Estimates for ideal, clean interfaces

formula; functional; remark; W_sep [J m⁻²]
LaZn₅(0001) [P6/mmm]/WS₂(0001) [P6₃/mmc]; ML-predicted r²SCAN+rVV10; this method failed a lab check: work of separation; 0.8
ZrGeTe₄(010) [Cmc2₁]/Sb₂Se₃(100) [Pnma]; ML-predicted r²SCAN+rVV10; -; 0.3
CaNb₂O₆(100) [Pbcn]/InGaN₂(100) [Pmc2₁] [wurtzite (11-20)]; ML-predicted r²SCAN+rVV10; -; 1.1
I4/mcm TiSb2(112) on P-31m BaSb2O6(11-20); ML-predicted r²SCAN+rVV10; this method failed a lab check: work of separation; 2.5